Surrogate-model predictions

[estimated r²SCAN+rVV10] P63/mmc Ti3Al(20-21) grown on P63/mmc MnSb(10-10): work of interfacial separation = 2.66 J m-2
[estimated r²SCAN+rVV10] P6/mmm ThNi2(10-11) grown on Pm-3m ScAl3(111): work of interfacial separation = 2.78 J m-2
[estimated r²SCAN+rVV10] R-3m Bi4Se3(0001) on Fddd RuGa2(001) (remark: this method failed a lab check: work of separation): work of interfacial separation = 1.04 J m-2
[estimated r²SCAN+rVV10] Sn-terminated Zr2SnC(0001) (211 MAX structure)–Zr(0001) interface (remark: this method has passed no lab check, and failed one on pairs that react): work of separation (WoS) = 3.5 J m-2
[estimated r²SCAN+rVV10] Pt3Sn(111) on Mo2C(110) (ζ-Fe2N structure) (remark: this method has passed no lab check, and failed one on pairs that react): work of separation (WoS) = 3.75 J m-2
[estimated r²SCAN+rVV10] I4/mcm Ta2Si(101) grown on P63/mmc Ta2AlC(0001): work of interfacial separation = 4.8 J m-2
[estimated r²SCAN+rVV10] Fm-3m Pt(110) grown on C2/m CuAl(001): work of interfacial separation = 4.65 J m-2
[estimated r²SCAN+rVV10] P63/mmc Cr2AlC(0001) grown on I-42d CuGaSe2(103) (remark: this method failed a lab check: work of separation): work of interfacial separation = 2.88 J m-2
[estimated r²SCAN+rVV10] AgMg(110) on Mo-ended MoB2(0001) (rhombohedral MoB2 structure) (remark: this method has passed no lab check, and failed one on pairs that react): work of separation (WoS) = 3.07 J m-2
[estimated r²SCAN+rVV10] Fm-3m Ac(100) grown on F-43m SiGe(110) (remark: this method failed a lab check: work of separation): work of interfacial separation = 2.35 J m-2
[estimated r²SCAN+rVV10] Pm-3m Ti3AlC(111) on Fm-3m PtIn2(111): work of interfacial separation = 2.53 J m-2
[estimated r²SCAN+rVV10] F-43m AlAs(100) grown on Cmc21 BaZnF4(010): work of interfacial separation = 0.9 J m-2
[estimated r²SCAN+rVV10] Fm-3m ZrN(100) on Pnma BaSi2O5(100) (remark: this method failed a lab check: work of separation): work of interfacial separation = 0.52 J m-2
[estimated r²SCAN+rVV10] OsB2(110) (ruthenium diboride structure)–Ru(0001) interface (remark: this method has passed no lab check, and failed one on pairs that react): work of separation (WoS) = 4.7 J m-2
[estimated r²SCAN+rVV10] R-3c AlF3(01-12) on Pnma Ca2GeO4(010): work of interfacial separation = 0.89 J m-2
[estimated r²SCAN+rVV10] Pm-3n V3Ge(100) grown on Fd-3m NdPt2(100): work of interfacial separation = 3.64 J m-2